Surrogate-model predictions

We ran ML-predicted r2SCAN+rVV10 on an Au(100)/LaH2(110) stack and found that its work of separation is 1.98 J/m^2.
We ran ML-predicted r2SCAN+rVV10 on Fm-3m HfO2(111) on P63mc AlN(0001)A and found that its work of separation is 2.99 J/m^2.